Predictions of a model fitted to DFT for real and hypothetical materials.

Task: estimate the ML-r2SCAN meta-GGA result for Hg3Ge4 in P-3m1.
Answer: modulus of rigidity 11 GPa

Task: estimate the ML-r2SCAN meta-GGA result for Ba4HgS5 in Cmc21.
Answer: modulus of rigidity 19 GPa

Task: estimate the ML-r2SCAN meta-GGA result for IrRh5Ca6 in Fm-3m.
Answer: ω_p 5.4 eV

Q: What does ML-r2SCAN meta-GGA give for ordered Mg0.25Zn0.75ScBO4 in Pm?
A: The predicted band gap is 4.2 eV.

Q: What does ML-HSE06 hybrid DFT give for amorphous Ge15Sb19Te61S5 (remark: a learned potential made the glass)?
A: The predicted energy gap excluding band tails is 1.3 eV.

Q: What does ML-HSE06 hybrid DFT give for SnPuK2Te4 in P2/m?
A: The predicted band gap is 0.0 eV.

Q: What does ML-r2SCAN meta-GGA give for a neutral oxygen vacancy in MnLi2O3 in C2/m (O-rich regime)?
A: The defect formation enthalpy ΔH_f is 3.8 eV.

Task: estimate the ML-r²SCAN+rVV10 result for a cubic CdSe(100)/Ga2AsP(100) [zincblende (110)] stack (remark: this method failed a lab check).
Answer: interface separation energy 0.7 J/m²